A fitted model's guesses for real and hypothetical materials (not calculations):

- HgAs [P3̄m1]: ML-r2SCAN meta-GGA static dielectric constant 17.4
- Y₂Zn₃In₃ [Pmmm]: ML-DFT (PBEsol) heat of formation -0.42 eV atom⁻¹
- a-Mg₉Os₁₀P₁₄Y₆₇: ML-r2SCAN meta-GGA (remark: a learned potential made the glass) per-atom formation energy -0.37 eV atom⁻¹
- monolayer SnO contacted by Pd (100): ML-r2SCAN+rVV10 rigid work of separation 2.52 J/m^2
- Tb2S3 [Pnma], Zn on Tb's site: ML-r2SCAN with HSE06 band edges (remark: further charges may be stable; 4f levels left out) E(0/-) - E_VBM 0.33 eV
- HfNb2O7 [Cm]: ML-r2SCAN+rVV10 heat of formation -3.15 eV atom⁻¹
- non-crystalline Si₀.₅₂W₀.₄₈O₂.₄₈: ML-r2SCAN+rVV10 (remark: a learned potential made the glass) per-atom formation energy -2.52 eV atom⁻¹
- Cs₂Bi₂HRhSe₆ [R3m]: ML-r2SCAN+rVV10 electron effective mass 0.34 mₑ
- W₃Se₂S₄ [Cm], H interstitial: ML-DD-RSH-CAM (remark: further charges may be stable) E(0/-) - E_VBM 1.39 eV
- monolayer HfS₂ contacted by PtTe₂: ML-r2SCAN+rVV10 with HSE06 band edges (remark: this method failed a lab check) ΦBn 0.25 eV
- As2Te2Se [R-3m], interstitial H: an ML model of the study of a defect (r2SCAN+rVV10, against HSE06's band edges) (remark: further charges may be stable) defect formation energy at mid-gap under the most favorable growth conditions 1.51 eV
- non-crystalline Hf₀.₈₅Si₀.₀₉Al₀.₀₆O₁.₉₇: ML-r2SCAN+rVV10 (remark: a learned potential made the glass) density (d) 8.57 g/cc
- CsAlSb₄ [Pnma], temperature: 300: ML-r2SCAN+rVV10 isotropic average of the lattice thermal conductivity tensor at room temperature without isotopic disorder (phonon Boltzmann equation, r2SCAN meta-GGA) 1.63 W/(m K)
- Sn₂F₃(100) [C2/m], from the bulk band edges: ML-HSE06 hybrid DFT ionization potential 5.31 eV
- In0.75Ga0.25As/Hg0.4375Zn0.5Mg0.0625Se on In0.75Ga0.25P(110): ML-HSE06 with spin–orbit coupling (remark: this method failed a lab check) VBO (In₀.₇₅Ga₀.₂₅As relative to Hg₀.₄₃₇₅Zn₀.₅Mg₀.₀₆₂₅Se) 0.69 eV
- Fe₂O₃ (011̄2) [R3̄c]/MoSe₂ (0001) [P6₃/mmc] stack, lattice match 2: ML-r2SCAN+rVV10 (remark: this method failed a lab check) work of interfacial separation 0.47 J/m^2
- BaHf₄N₆(111) [Cmmm]: ML-r2SCAN meta-GGA ionization potential 3.62 eV
- Ru₂B₃/CdSe (0001) Schottky contact: ML-r2SCAN meta-GGA interfacial energy 1.26 J/m^2
- Pd₆Al₂P(101̄0) [P6̄2m]: ML-r2SCAN meta-GGA work function φ 4.68 eV
- P63/mmc V2AlC(0001) on Imma Zn2SnO4(010) [spinel (110)]: ML-r2SCAN+rVV10 with HSE06 band edges (remark: this method failed a lab check) ΦBn -0.10 eV
- monolayer ZrSe3 on Bi(01-12): ML-r2SCAN+rVV10 rigid work of separation 0.52 J/m^2
- non-crystalline As₅Ge₆Se₂₀Te₆₉: ML-r2SCAN+D3 (remark: a learned potential made the glass) ΔE_form 0.07 eV atom⁻¹
- P₂O(SO₄) [C2/m], (110) surface plane, from the bulk band edges: ML-HSE06 hybrid DFT ionization potential 8.55 eV
- Ir (001)/corundum-structured Ga₂O₃ (011̄2) interface: ML-r2SCAN+rVV10 with HSE06 band edges ΦBn 1.60 eV